The numbers that follow are not calculations or measurements: all are machine-learned estimates of what the specified method would give. Some random noise has been added.

Question: For the interface between Rh(111) and rutile-type TiO2(101) containing an amount of S equivalent to 0.47 ML (remark: not checked against measurements), what is the work of adhesion (energy per area to part the interface into relaxed surfaces, leaving the impurity where the energy is lower) in ML-r2SCAN? Answer: 0.02 J/m2.
With exchange and correlation described by ML-r2SCAN, the minimum segregation energy (interface minus semiconductor interior, at the most favourable site) for an interstitial Ti atom sitting between the GdSi (FeB type) film and the Ge(110) surface (remark: an idealized interface) is -3.2 eV.
For Ba on the Ti sublattice next to the Au interstitial in tetragonal SrTiO3 (remark: all defects neutral), ML-HSE06 gives the pairwise binding energy as about 1.4 eV.
The ML-HSE06 data give the stepwise interstitial binding energy for the Ta interstitial added to a vacancy whose nearest neighbours include three B in Ge (remark: all defects neutral) as 5.4 eV.
ML-r2SCAN+rVV10 puts the relaxed separation work for CuAu(101)/rutile-type SnO2(101) with an amount of C equivalent to 0.60 ML between film and substrate (remark: this method failed a lab check: a work of adhesion's change between two substrates) at 0.9 J/m².
For a system consisting of Na substituting for Ca adjacent to Si on the F sublattice in CaF2, the ML-HSE06 neutral-pair binding energy is 3.5 eV.
Method: ML-HSE06; property: pair binding energy (energy of the isolated neutral defects minus that of the neutral pair); structure: N at an interstitial site and Cr on the Si sublattice on neighbouring sites in SiGe, ordered as zinc blende (the real alloy is random); value: 2.4 eV.
